Estimates, from a fitted model

For each compound: ML-estimated energy gap [eV]; ML-estimated volume per atom [Å³]; ML-estimated hardness [HV]; ML-estimated T_m [K]; ML-estimated Debye temperature θ_D [K]
Hg3(OI)2 | 2.2 25.2 90 735 109
Ge0.82Sr0.18S | 1.8 22.7 190 974 271
In0.96Ga0.04As0.533Sb0.467 | 0.18 30.6 310 930 224
NaCoMo2O8 | 2.1 14.11 500 1199 346
K2CdAu4Se4 (Ibam, no. 72) | 2.1 26.7 90 942 124
Li3AlAs0.02P1.98 | 2.6 16.26 543 1500 563
Na3MoIO4 (P4/nmm, no. 129) | 4.1 18.93 190 1016 251
Si5AuO8 (P-42c, no. 112) | 3.7 15.13 1000 1079 377